A fitted model's guesses for real and hypothetical materials (not calculations)

* non-crystalline Zr0.79Si0.21O0.92N0.72: ML-r2SCAN+rVV10 (remark: a learned potential made the glass) formation energy -2.60 eV/atom
* a-Fe70Hf17B13 (at.%): ML-r2SCAN (remark: a learned potential made the glass) formation energy 0.00 eV/atom
* amorphous Si75As25 oxide: ML-r2SCAN+rVV10 (remark: a learned potential made the glass) formation energy -2.62 eV/atom
* non-crystalline Sc0.55Pb0.45O0.25N0.68: ML-r2SCAN+rVV10 (remark: a learned potential made the glass) formation energy -1.58 eV/atom
* amorphous Ag52Te41S7: ML-r2SCAN+rVV10 (remark: a learned potential made the glass) formation energy 0.01 eV/atom
* non-crystalline (HfO2)0.816(Ta2O5)0.149(ZrO2)0.034: ML-r2SCAN+rVV10 (remark: a learned potential made the glass) formation energy -3.54 eV/atom
* amorphous Sn46Zn31Si23 oxide: ML-r2SCAN+rVV10 (remark: a learned potential made the glass) formation energy -2.00 eV/atom
* amorphous Sn87Co6Y7 oxynitride with 49% N: ML-r2SCAN+rVV10 (remark: a learned potential made the glass) formation energy -1.01 eV/atom
* non-crystalline Si0.56Ta0.44O1.13N0.72: ML-r2SCAN+rVV10 (remark: a learned potential made the glass) formation energy -2.17 eV/atom
* a-Fe74Ta6B20 (at.%): ML-r2SCAN (remark: a learned potential made the glass) formation energy 0.03 eV/atom
* amorphous Si72La25Zn3 oxide: ML-r2SCAN+rVV10 (remark: a learned potential made the glass) formation energy -3.16 eV/atom
* non-crystalline (La2O3)0.47(Nb2O5)0.35(Ta2O5)0.18: ML-r2SCAN+rVV10 (remark: a learned potential made the glass) formation energy -3.37 eV/atom
* amorphous Hf4Se96: ML-r2SCAN+rVV10 (remark: a learned potential made the glass) formation energy 0.00 eV/atom
* non-crystalline Y21Ge46As33 (at.%): ML-r2SCAN+rVV10 (remark: a learned potential made the glass) formation energy -0.40 eV/atom
* non-crystalline Ge34Te31Se35 (at.%): ML-r2SCAN+rVV10 (remark: a learned potential made the glass) formation energy -0.07 eV/atom
* non-crystalline In5Si58As37 (at.%): ML-r2SCAN+rVV10 (remark: a learned potential made the glass) formation energy 0.03 eV/atom
* non-crystalline (SnO2)0.714(Al2O3)0.099(WO3)0.11(SiO2)0.077: ML-r2SCAN+rVV10 (remark: a learned potential made the glass) formation energy -2.08 eV/atom
* amorphous Si76Ti24 oxide: ML-r2SCAN+rVV10 (remark: a learned potential made the glass) formation energy -3.03 eV/atom
* non-crystalline (Sc2O3)0.399(GeO2)0.517(HfO2)0.084: ML-r2SCAN+rVV10 (remark: a learned potential made the glass) formation energy -2.97 eV/atom
* non-crystalline (La2O3)0.342(HfO2)0.403(ZrO2)0.148(SiO2)0.107: ML-r2SCAN+rVV10 (remark: a learned potential made the glass) formation energy -3.71 eV/atom
* non-crystalline Ta42P34Se24 (at.%): ML-r2SCAN+rVV10 (remark: a learned potential made the glass) formation energy -0.60 eV/atom
* amorphous Ge oxynitride with 17% N: ML-r2SCAN+rVV10 (remark: a learned potential made the glass) formation energy -1.44 eV/atom
* a-Zr74Fe14Ta7W5 (at.%): ML-r2SCAN (remark: a learned potential made the glass) formation energy 0.14 eV/atom
* non-crystalline In2O3–Ga2O3–ZnO (54.1 mol% In2O3, 26.1 mol% Ga2O3, 19.8 mol% ZnO): ML-r2SCAN+rVV10 (remark: a learned potential made the glass) formation energy -1.82 eV/atom
* a-Co66B7P27 (at.%): ML-r2SCAN (remark: a learned potential made the glass) formation energy -0.19 eV/atom
* non-crystalline (P2O5)0.515(TiO2)0.485: ML-r2SCAN+rVV10 (remark: a learned potential made the glass) formation energy -2.60 eV/atom
* non-crystalline (MgO)0.372(SnO2)0.328(BaO)0.208(In2O3)0.093: ML-r2SCAN+rVV10 (remark: a learned potential made the glass) formation energy -2.31 eV/atom
* non-crystalline As7Sb50Se43 (at.%): ML-r2SCAN+rVV10 (remark: a learned potential made the glass) formation energy -0.08 eV/atom
* non-crystalline In18Ge31Te48S3 (at.%): ML-r2SCAN+rVV10 (remark: a learned potential made the glass) formation energy -0.08 eV/atom
* amorphous Si80B16Co4 oxide: ML-r2SCAN+rVV10 (remark: a learned potential made the glass) formation energy -2.90 eV/atom
* non-crystalline (SiO2)0.701(B2O3)0.175(P2O5)0.123: ML-r2SCAN+rVV10 (remark: a learned potential made the glass) formation energy -2.71 eV/atom
* amorphous La65Al30B5 oxide: ML-r2SCAN+rVV10 (remark: a learned potential made the glass) formation energy -3.54 eV/atom